ML estimates (not first-principles results).

We ran ML-DFT-r2SCAN on Bi$_{4}$Ag$_{3}$CuBa$_{8}$ [Cmc2$_{1}$, no. 36] and found that its E(lowest non-FM order) − E(FM) is -4 meV per magnetic atom.